Output of a DFT surrogate for known or invented materials (not first-principles results):

With ML-r²SCAN with HSE06 band edges, we obtain for Sc_P in tetragonal scandium(III) phosphate [I4₁/amd] (optimal growth conditions for forming the defect) (remark: further charges may be stable) a formation energy with the Fermi level at midgap of 2.83 eV. Calculations on Na_Sn in tetragonal SnCdNa₂Se₄ [I4̄2m] (optimal growth conditions for forming the defect) with ML-r²SCAN with HSE06 band edges (remark: further charges may be stable) yield a formation energy with the Fermi level at midgap of 2.08 eV. With an ML model of the study of a defect (r²SCAN, against HSE06's band edges), we obtain for Mn_Zn in rhombohedral zinc metatitanate [R3̄] (remark: further charges may be stable) a formation energy of the defect with the Fermi level at mid-gap, under growth conditions that favour it of -0.63 eV. With ML-r²SCAN with HSE06 band edges, we obtain for Cl_O in rhombohedral ScLu₃O₆ [R3̄] (optimal growth conditions for forming the defect) (remark: further charges may be stable) a formation energy with the Fermi level at midgap of 0.00 eV. Calculations on Cl_S in tetragonal InZn₂CuS₄ [I4̄2m] (optimal growth conditions for forming the defect) with ML-r²SCAN with HSE06 band edges (remark: further charges may be stable) yield a formation energy with the Fermi level at midgap of 0.64 eV. Calculations on Zr on Lu's site in Lu2GeTe4 [C2/m] with an ML model of the study of a defect (r²SCAN+rVV10, against HSE06's band edges) (remark: further charges may be stable) yield a formation energy of the defect with the Fermi level at mid-gap, under growth conditions that favour it of 0.52 eV. Calculations on Fᵢ in monoclinic Pt₂BaP₃ [P2₁/c] (optimal growth conditions for forming the defect) with ML-r²SCAN with HSE06 band edges (remark: further charges may be stable) yield a formation energy with the Fermi level at midgap of 1.18 eV. Calculations on As_Te in tetragonal barium ditelluride [I4/mcm] (optimal growth conditions for forming the defect) with ML-r²SCAN+rVV10 with HSE06 band edges (remark: further charges may be stable) yield a formation energy with the Fermi level at midgap of 1.00 eV. Calculations on Cr_Ge in orthorhombic germanium(II) selenide [Pnma] (optimal growth conditions for forming the defect) with ML-r²SCAN+rVV10 with HSE06 band edges (remark: further charges may be stable) yield a formation energy with the Fermi level at midgap of 1.18 eV. With an ML model of the study of a defect (r²SCAN, against HSE06's band edges), we obtain for interstitial Sn in InSnSiN3 [P21] (remark: further charges may be stable) a formation energy of the defect with the Fermi level at mid-gap, under growth conditions that favour it of 4.76 eV. With ML-r²SCAN with HSE06 band edges, we obtain for Cl_O in rhombohedral CuAsO₃ [R3̄] (optimal growth conditions for forming the defect) (remark: further charges may be stable) a formation energy with the Fermi level at midgap of 2.21 eV. Calculations on Cu on Fe's site in CuFeO2 [R-3m] (in the growth that favours it most) with ML-r²SCAN with HSE06 band edges (remark: further charges may be stable) yield a formation energy with the Fermi level at midgap of 0.65 eV. Calculations on Y on Ca's site in CaSiP2 [P41212] with an ML model of the study of a defect (r²SCAN, against HSE06's band edges) (remark: further charges may be stable) yield a formation energy of the defect with the Fermi level at mid-gap, under growth conditions that favour it of 0.48 eV. Calculations on Hᵢ in hexagonal baria [P6₃/mmc] (optimal growth conditions for forming the defect) with ML-r²SCAN with HSE06 band edges (remark: further charges may be stable) yield a formation energy with the Fermi level at midgap of 0.69 eV. Calculations on F_O in monoclinic barium molybdate(VI) [P2₁/c] (optimal growth conditions for forming the defect) with ML-r²SCAN with HSE06 band edges (remark: further charges may be stable) yield a formation energy with the Fermi level at midgap of 0.12 eV. With ML-r²SCAN with HSE06 band edges, we obtain for V_Ni in triclinic CNTS [P1] (optimal growth conditions for forming the defect) (remark: further charges may be stable) a formation energy with the Fermi level at midgap of 1.02 eV. Calculations on Al_Zn in trigonal ZnMgSe₂ [P3m1] (optimal growth conditions for forming the defect) with ML-r²SCAN+rVV10 with HSE06 band edges (remark: further charges may be stable) yield a formation energy with the Fermi level at midgap of -0.44 eV. With an ML model of the study of a defect (r²SCAN+rVV10, against HSE06's band edges), we obtain for interstitial Cu in GaAl3Sb4 [Pmn21] (remark: further charges may be stable) a formation energy of the defect with the Fermi level at mid-gap, under growth conditions that favour it of 1.38 eV. Calculations on a Zn-for-B substitution in monoclinic BaBi2B4O10 [P21/c] (in the growth that favours it most) with ML-r²SCAN with HSE06 band edges (remark: further charges may be stable) yield a formation energy with the Fermi level at midgap of 0.60 eV. With ML-r²SCAN with HSE06 band edges, we obtain for P_S in cubic CdS₂ [Pa3̄] (optimal growth conditions for forming the defect) (remark: further charges may be stable) a formation energy with the Fermi level at midgap of 1.67 eV. With an ML model of the study of a defect (r²SCAN+rVV10, against HSE06's band edges), we obtain for interstitial Cl in PbBr2 [Pnma] (remark: further charges may be stable) a formation energy of the defect with the Fermi level at mid-gap, under growth conditions that favour it of 1.66 eV. With an ML model of the study of a defect (r²SCAN+rVV10, against HSE06's band edges), we obtain for Mgᵢ in orthorhombic Be₄PoTe₃ [Pmn2₁] (remark: further charges may be stable) a formation energy of the defect with the Fermi level at mid-gap, under growth conditions that favour it of 3.56 eV. Calculations on Pt_Al in rock salt aluminium nitride with an ML model of the study of a defect (r²SCAN, against HSE06's band edges) (remark: further charges may be stable) yield a formation energy of the defect with the Fermi level at mid-gap, under growth conditions that favour it of 5.30 eV. With an ML model of the study of a defect (r²SCAN, against HSE06's band edges), we obtain for Hᵢ in monoclinic AlGaSc₂Te₆ [Cm] (remark: further charges may be stable) a formation energy of the defect with the Fermi level at mid-gap, under growth conditions that favour it of 1.34 eV.